| Formula | Symmetry | System | Theory | Remark | Result |
|---|---|---|---|---|---|
| β-Al1.25Ga0.75O3/β-Al1.25In0.5Ga0.25O3 on β-Al0.5In0.25Ga1.25O3(010) | - | - | an ML model of a dielectric-dependent hybrid+SOC | this method failed a lab check | band offset CBM(β-Al1.25In0.5Ga0.25O3) − CBM(β-Al1.25Ga0.75O3) -0.9 eV |
| ordered K0.5Na0.5AcN2H2 | Cm, no. 8 | - | ML-r2SCAN | - | ε_∞ 4.3 |
| SrPtGa | P213 | (100) surface | ML-r²SCAN+rVV10 | - | WF 3.2 eV |
| ordered Cs0.5Li0.5ClF4 | C2/m, no. 12 | F vacancy | ML-DD-RSH-CAM | further charges may be stable | charge-state transition level (0/-) referenced to the VBM 6.5 eV |